Estimated by a model fitted to DFT

Compound & Functional & Remark & Result \\
\hline
tetragonal Pd$_4$Se (100) on orthorhombic LaYO$_3$ (110) & estimated r²SCAN+rVV10 & this method failed a lab check: work of separation & work of interfacial separation 1.5 J/m^2 \\
tetragonal ZrS (001) on hexagonal Sc$_2$O$_2$S (0001) & estimated r²SCAN+rVV10 & this method failed a lab check: work of separation & work of interfacial separation 0.5 J/m^2 \\
cubic HfB$_{12}$ (111) on tetragonal CoSn$_2$ (110) & estimated r²SCAN+rVV10 & - & work of interfacial separation 2.9 J/m^2 \\
cubic Na (110) on monoclinic BaBiO$_3$ (010) & estimated r²SCAN+rVV10 & this method failed a lab check: work of separation & work of interfacial separation 1.6 J/m^2 \\
In$_2$O$_3$ (11$\bar{2}$0) (corundum type) covered by Cu (001) & estimated r²SCAN+rVV10 & this method failed a lab check: a work of adhesion's change between two substrates & work of separation (WoS) 1.7 J/m^2 \\
P63/mmc Tm(0001) on C2/c Y2GeO5(20-1) & estimated r²SCAN+rVV10 & this method failed a lab check: work of separation & work of interfacial separation 2.4 J/m^2 \\
cubic Ag (110) on cubic SrTiO$_3$ (100) & estimated r²SCAN+rVV10 & this method failed a lab check: work of separation & work of interfacial separation 1.1 J/m^2 \\
tetragonal NbAs (101) on rhombohedral Ti$_5$Al$_2$C$_3$ (0001) & estimated r²SCAN+rVV10 & - & work of interfacial separation 3.7 J/m^2 \\